Estimated by a model fitted to DFT

When the gold(001)–Zr-terminated zirconium diboride (0001) (aluminium diboride structure) interface is calculated with surrogate r2SCAN+rVV10 (remark: this method has passed no lab check, and failed one on pairs that react), the work of separation is 4.3 J/m².
We ran surrogate r2SCAN+rVV10 on monoclinic lithium orthotantalate (001) with a tetragonal praseodymium oxychloride (001) overlayer and found that its work of separation is 0.6 J/m².
When hexagonal Ti2InN(0001) with a D019 trititanium aluminide (20-21) overlayer is calculated with surrogate r2SCAN+rVV10, the work of separation is 4.5 J/m².
When monoclinic ditellurium pentoxide (001) with a tetragonal Pt3Ge(211) overlayer is calculated with surrogate r2SCAN+rVV10 (remark: this method failed a lab check: work of separation), the work of separation is 1 J/m².
We ran surrogate r2SCAN+rVV10 on the iron(110)–titanium carbide (001) (rock salt structure) interface (remark: this method has passed no lab check, and failed one on pairs that react) and found that its work of separation is 3.6 J/m².
We ran surrogate r2SCAN+rVV10 on P42/mnm MgF2(101) on Cmcm BaPdS2(010) and found that its work of separation is 0.4 J/m².
When hexagonal manganese arsenide (10-11) with a cubic titanium nitride (100) overlayer is calculated with surrogate r2SCAN+rVV10, the work of separation is 1.3 J/m².
When orthorhombic potassium triselenide (010) with a monoclinic Pd7Se2(10-1) overlayer is calculated with surrogate r2SCAN+rVV10 (remark: this method failed a lab check: work of separation), the work of separation is 1.3 J/m².